Surrogate-model predictions

ML-estimated HSE06 hybrid DFT run on cubic Y2O3, defect pair of N substituting for O and C substituting for O (remark: shallow levels aren't counted) finished: (5+/3+) thermodynamic transition level above the valence band edge = 2.27 eV